Neural-network predictions for possibly hypothetical materials (not first-principles results)

formula  functional  n-type barrier height [eV]
Au(001) on LaScO3(100) (orthorhombic perovskite structure)  ML-r²SCAN+rVV10 with HSE06 band edges  3.1